* RbNaYTaO<sub>5</sub> (P4/nmm), titanium dopant on a tantalum site (Ti<sub>Ta</sub>), in the growth that favours it most: ML-r2SCAN with HSE06 band edges (remark: further charges may be stable) formation energy with Fermi level in mid gap -0.38 eV